A fitted model's guesses for materials that may not exist

| Crystal | Space group | Case | Method | Remark | Result |
|---|---|---|---|---|---|
| crystalline LaW on amorphous ZrO2 with 2 O/nm² between them | - | - | ML-r²SCAN | a learned potential made the glass; this method failed a lab check | effective work function 3.44 eV |
| Y₂GeO₄F₂ | Pnma, #62 | - | ML-r²SCAN | - | average LTC at room temperature excluding isotope scattering, from r2SCAN Boltzmann transport calculations 5.8 W/mK |
| cubic CdSe (110) with a MgTe₂ (100) overlayer | - | - | ML-r2SCAN+rVV10 with HSE06 band edges | - | valence-band edge of the film above that of the substrate 0.55 eV |
| HgAg₂GeSe₃S | Cm, #8 | - | ML-HSE06+D3 | - | E_f -0.24 eV atom⁻¹ |
| Sc₃LaSn₄Te₈ | P2/m, #10 | - | ML-HSE | - | predicted band gap 0.14 eV |
| Ti₈AsP₇O₂₄ | R3̄, #148 | calculated at 300 K | ML-r2SCAN+U | - | lattice thermal conductivity κ_pure of isotopically pure material 3.4 W/mK |
| amorphous Zn-Ga-In-O (cation ratio Zn:Ga:In = 49:26:25) | - | - | ML-r2SCAN+rVV10 | a learned potential made the glass | density 5.84 g/cm³ |
| junction between HgₓMg₁₋ₓTe (x = 0.5) and HgₓMg₁₋ₓTe (x = 0.6875) on CdTe(001) | - | - | ML-HSE06+SOC | this method failed a lab check | valence-band edge of the first layer above that of the second layer -0.21 eV |